# Properties predicted by machine learning for known or invented materials (not calculations)

compound	space group	case	method	remark	result
CsK2Sb	Fm-3m	Rb on K's site	ML-r²SCAN+rVV10 with HSE06 band edges	further charges may be stable	donor level (+/0) above Ev 0.06 eV
Pt3Sn(111) on Bi2O3(−101) (bismite structure)	-	-	ML-r²SCAN+rVV10 with HSE06 band edges	-	barrier height ΦBn 1.87 eV
orthorhombic Pa3TlCu2S9	Cmcm, No. 63	-	ML-G0W0 with spin-orbit coupling	-	estimated band gap 1.43 eV
tetragonal CaFeBS4	I-4, No. 82	-	ML-r²SCAN	-	effective mass (holes) 3.6 m₀
junction between Cd0.25Zn0.75Te and Ga0.375In0.625P, coherently strained to (110)-oriented In0.625Ga0.375P	-	-	ML-HSE06 with spin–orbit coupling	this method failed a lab check	valence-band edge of Zn0.75Cd0.25Te above that of In0.625Ga0.375P 0.83 eV
monoclinic CrSi23O48	C2, No. 5	-	ML-r²SCAN0	-	static εr 4.40
monoclinic SrGeSe2	C2/c, No. 15	-	ML-r²SCAN+rVV10	-	electron effective mass 0.39 m₀
Ti9Si7	I-42m	(110) surface	ML-r²SCAN	-	work function Φ 4.62 eV
HfTiTe	Amm2	-	ML-r²SCAN	-	estimated band gap 0.00 eV
AlInN2(100) (Pmc21) [wurtzite (11-20)]/barium titanate (110) (P4mm), coincidence cell 2	-	-	ML-r²SCAN+rVV10 with HSE06 band edges	-	valence-band edge of AlInN2 above that of BaTiO3 1.86 eV
tetragonal Cs2BaBr2F2	I4/mmm, No. 139	-	ML-r²SCAN+rVV10	-	effective mass (holes) 3.6 m₀
orthorhombic TaWO4	Cmmm, No. 65	(1 0 0)-oriented surface	ML-r²SCAN+U	-	surface energy σ 1.24 J/m^2
a-Ga41As23Te29Se7 (at.%)	-	-	ML-HSE	a learned potential made the glass	estimated bandgap without tail states 1.86 eV
yttrium nitride (100) (Fm-3m)/lanthanum copper oxysulfide (101) (P4/nmm)	-	-	ML-r²SCAN+rVV10 with HSE06 band edges	-	valence-band edge of YN above that of LaCuOS 0.22 eV
tetragonal Lu5Hf2AlSi3C2	I4mm, No. 107	Al–Hf exchange defect, charge: 0	ML-r²SCAN	-	formation energy of a pair of neighbouring anti-site defects 1.99 eV
film of CoPt(101) (P4/mmm) on gallium oxide (10-11) (R-3c)	-	-	ML-r²SCAN+rVV10	this method failed a lab check	ideal work of separation 1.84 J/m^2